Estimates, from a fitted model

For each compound: ML-estimated fusion temperature [K]; ML-estimated coefficient of thermal conductivity [W/(m K)]; ML-estimated Debye temperature [K]; ML-estimated bulk modulus [GPa]; ML-estimated formation enthalpy [eV/atom]
Pb₂SeCl₆ 677 0.54 151 26.1 -0.89
Rb₂H₈AsO₆N 637 0.76 280 21.4 -1.18
Na₂BiCl₅ 679 0.57 181 16.9 -1.53
KBi(OCr3)2 1498 3.1 322 95 -0.70
CuRu₂Au₂Br₆Cl₈ 459 0.80 131 14.8 -0.51
Sr₁₅Ti₅Ge₁₂ 1506 1.6 250 45.8 -0.62
Fe3Sb2Te2 1125 1.9 224 51 -0.15
SrRu₂ 1523 14 217 121 0.11
WCr2 2436 55 471 245 0.05
K₉SbTe₆ 981 0.65 145 14.8 -1.02
IrF₄ 594 3.3 212 31.6 -1.48
Pr₃H₆IO₇ 1134 1.5 307 59 -2.24
RbBa₂Br₅ 989 0.65 156 20.1 -2.46
Na4Zn2GeS6 1112 1.3 287 35.2 -1.11
BaB₆C 2748 20 782 156 -0.40
BaS₂O₇ 784 1.6 259 29.8 -2.08
EuRbBr₃ 957 0.8 141 18.0 -2.26
TmAl₁₃ 1026 49 432 78 -0.15
AsBi₃O₃ 940 1.3 189 54 -0.93
RbN 657 1.7 168 16.7 -0.13
La₂₆Ru₈Sn₉ 1246 0.74 168 48.1 -0.62
Sm26Rh8Ge9 1354 1.3 205 63 -0.76
Ag12As4S13 759 0.33 141 28.6 -0.16
ZrNiTe₅ 1175 14 176 35.6 -0.56